This document contains no calculations or measurements, only machine-learned estimates of what each named method would give. Some random noise has been added.

For the pairing energy (isolated neutral defects minus neutral pair, positive if bound) for an interstitial Ni atom paired with substitutional C at nearest-neighbour distance in Ge (Fd-3m), the estimated HSE06 value is about 0.2 eV.
Next is silicon with the Te_Si substitutional defect sitting right next to the Bi_Si substitutional defect (remark: all defects neutral), where estimated HSE06 puts the defect-pair binding energy at 0.1 eV.
The estimated HSE06 number for the defect-defect binding energy of the Nb-on-Ti substitution and the Fe-on-Ti substitution in adjacent positions in the TiO2 (I41/amd) lattice (remark: all defects neutral) is about 3.2 eV.
Within the estimated r2SCAN+rVV10 approximation, the relaxed separation work for an overlayer of In(101) on VSi-ended V3Si(001) (A15 structure) with a sheet density of 6.4e14 B atoms per cm² at the buried interface (remark: this method has passed no lab check, and failed one on pairs that react) takes the value 1.7 J/m2.
Estimated r2SCAN | substitutional S on the Si site at the junction of Pt2Ge and Si(111) (remark: an idealized interface) | interface segregation energy (referenced to the dopant inside the semiconductor, negative if the best interface site attracts it) | -1.9 eV
